# A fitted model's guesses for real and hypothetical materials

monoclinic CuAl(001)/tetragonal TeO2(101) Schottky contact by ML-r2SCAN+rVV10 with HSE06 band edges (remark: this method failed a lab check) => n-type barrier height 1.3 eV
SrAgAl (space group Pmmn) by ML-DFT (r2SCAN) => elastic shear modulus 21 GPa